Properties predicted by machine learning for possibly hypothetical materials

Q: What does ML-DFT-r2SCAN give for V$_5$Mn$_4$Ru (space group P-3m1)?
A: The plasma frequency is 3.62 eV.

Task: estimate the ML-DFT-r2SCAN result for V$_5$AsP$_4$ (space group Immm).
Answer: plasma frequency 2.58 eV

Task: estimate the ML-r2SCAN, from the Fermi surface result for Mg4In3Ge12Pd6 (space group P4mm).
Answer: mean plasma frequency 3.78 eV

Q: What does ML-DFT-r2SCAN give for YMg$_2$SnN (space group P4/mmm)?
A: The plasma frequency is 1.38 eV.

Task: estimate the ML-DFT-r2SCAN result for Ti6IrSi (space group Pm-3).
Answer: plasma frequency 2.66 eV

Task: estimate the ML-DFT-r2SCAN result for Zr$_5$Si$_3$P (space group P6$_3$/mcm).
Answer: plasma frequency 2.74 eV

Q: What does ML-DFT-r2SCAN give for La2AgAl (space group P4/mmm)?
A: The plasma frequency is 3.52 eV.

Q: What does ML-DFT-r2SCAN give for Ca5CeNi4Rh2 (space group P321)?
A: The plasma frequency is 1.88 eV.

Q: What does ML-r2SCAN, from the Fermi surface give for Y3V5Ni10Pd12 (space group Imma)?
A: The mean plasma frequency is 2.17 eV.

Q: What does ML-r2SCAN+rVV10 give for Y$_3$InTe (space group Pnma)?
A: The plasma frequency is 1.76 eV.

Q: What does ML-DFT-r2SCAN give for La6Cu2Ag (space group Immm)?
A: The plasma frequency is 1.90 eV.

Q: What does ML-DFT-r2SCAN give for ZnHf$_2$ZrBi$_4$ (space group Imma)?
A: The plasma frequency is 4.00 eV.

Q: What does ML-r2SCAN+rVV10 give for Cs$_6$Na$_3$F$_2$ (space group P4/mmm)?
A: The plasma frequency is 2.17 eV.

Q: What does ML-DFT-r2SCAN give for Ba4ZnAu (space group P4/mmm)?
A: The plasma frequency is 2.95 eV.

Task: estimate the ML-DFT-r2SCAN result for Y$_3$Pd$_4$Zn (space group R-3m).
Answer: plasma frequency 4.83 eV

Q: What does ML-DFT-r2SCAN give for Ru$_4$InSn$_6$ (space group I-42m)?
A: The plasma frequency is 1.67 eV.